Machine-learning estimates, not calculations

At the ML-r2SCAN+rVV10 level, WN (101̄0) (P6̄m2) on top of ZnGa₂O₄ (110) (Fd3̄m) (remark: this method failed a lab check: work of separation) shows a work of separation per unit area of 1.25 J m⁻².
At the ML-r2SCAN+rVV10 level, W₂C (010) (Pbcn) on top of Ag₄SiO₄ (110) (P4₂/n) (remark: this method failed a lab check: work of separation) shows a work of separation per unit area of 2.86 J m⁻².